Surrogate-model predictions

Crystal & Symmetry & Case & Functional & Result \\
\hline
4H-SiC & P63mc & As on the C sublattice directly beside Te occupying one C site & surrogate HSE06 & binding energy of the +1 complex -0.14 eV \\
polar orthorhombic HfO2 & - & S_O-Sr_Hf complex & ML-predicted HSE06 & binding energy at E_F = the host's own trapped hole's level 0.9 eV \\